Properties predicted by machine learning for possibly hypothetical materials (not first-principles results):

Within ML-r2SCAN meta-GGA, LiMoGe (P4/nmm, tetragonal) is found to have a bulk modulus of 78 GPa.